Crystal; Symmetry; Method; Result
Ta₄Al₃; Fm3̄m; ML-r2SCAN meta-GGA; plasma energy ħω_p 3.21 eV
Nb4CrRu5; C2/m; ML-r2SCAN meta-GGA; plasma energy ħω_p 3.02 eV
Co16Si9Ge3; I-43d; ML-r2SCAN meta-GGA; plasma energy ħω_p 1.89 eV
Hf2IrAu; P4/mmm; ML-r2SCAN meta-GGA; plasma energy ħω_p 5.56 eV
Y₂MoAu; Immm; ML-r2SCAN, from the Fermi surface; ⟨ω_p⟩ 4.08 eV
CaNiInAl; Cmmm; ML-r2SCAN meta-GGA; plasma energy ħω_p 4.99 eV
Hf₈Zn₆Ga₅Co₂Ge₈Ir₂; P4̄m2; ML-r2SCAN meta-GGA; plasma energy ħω_p 2.57 eV
Ge3KSn3; P-4m2; ML-r2SCAN meta-GGA; plasma energy ħω_p 3.12 eV
La4PtSn8; Pmm2; ML-r2SCAN meta-GGA; plasma energy ħω_p 3.25 eV
ordered Ba₀.₂₅Ca₀.₇₅Ag₆Ir; C2/c; ML-r2SCAN meta-GGA; plasma energy ħω_p 3.27 eV
CaMg₄Al₈; I4/mmm; ML-r2SCAN meta-GGA; plasma energy ħω_p 5.69 eV
LaZn₃Al; Cmme; ML-r2SCAN meta-GGA; plasma energy ħω_p 4.77 eV
SiNiB₂; Pnma; ML-r2SCAN meta-GGA; intraband plasma energy at the r2SCAN level 3.71 eV
CaTa₂Cr; P4/mmm; ML-r2SCAN meta-GGA; plasma energy ħω_p 3.62 eV
LaScNi₄Ga₂; P6̄m2; ML-r2SCAN meta-GGA; plasma energy ħω_p 4.59 eV
CoSn₂Si₂; P4̄m2; ML-r2SCAN meta-GGA; plasma energy ħω_p 4.66 eV